These calculated values have been blurred a little, so none is exact

theta-Al2O3, vacant Al site paired with one Hf atom in place of a host Al atom at nearest-neighbour distance by approximate HSE06 (remark: v_Al(-3) may not be converged) -> pair binding energy at total charge -2 1.33 eV
SiC (space group P63mc), interstitially diffusing Fe carrying total charge 0, 4H, unpaired electrons: 2 by approximate HSE06 -> energy barrier for diffusion (excluding formation) (within the (0 0 1) plane) 2.31 eV